Estimates for ideal, clean interfaces

{"compound": "TiN (100) (Fm-3m) on top of LaOF (100) (P4/nmm)", "method": "estimated r2SCAN+rVV10", "remark": "this method failed a lab check: work of separation", "interface separation energy [J m-2]": 1}
{"compound": "Pd3S (111) (Cmcm) on top of Al (111) (Fm-3m)", "method": "estimated r2SCAN+rVV10", "interface separation energy [J m-2]": 3.7}
{"compound": "NiSi (001) (Pnma) on top of BaAu2O4 (100) (I4_1/a)", "method": "estimated r2SCAN+rVV10", "remark": "this method failed a lab check: work of separation", "interface separation energy [J m-2]": 3.6}
{"compound": "CuAl2 (211) (I4/mcm) on top of TiAl (101) (P4/mmm)", "method": "estimated r2SCAN+rVV10", "interface separation energy [J m-2]": 3.1}
{"compound": "Pt2Ge (11-21) (P-62m) on top of LaPd3 (111) (Pm-3m)", "method": "estimated r2SCAN+rVV10", "interface separation energy [J m-2]": 2.9}
{"compound": "CoSi (100) (P2_13) on top of MgPd (110) (Pm-3m)", "method": "estimated r2SCAN+rVV10", "interface separation energy [J m-2]": 2.7}
{"compound": "Li (111) (Im-3m) on top of VTc (111) (Pm-3m)", "method": "estimated r2SCAN+rVV10", "interface separation energy [J m-2]": 2.7}